{"formula": "F-43m CdS(110) on R-3m RbLaO2(10-11), fit 2", "xc": "ML-r²SCAN+rVV10", "interfacial dipole energy [eV]": 2.63}
{"formula": "YCuS2 (100)/CaWO4 (001)", "xc": "ML-r²SCAN+rVV10", "interfacial dipole energy [eV]": 0.97}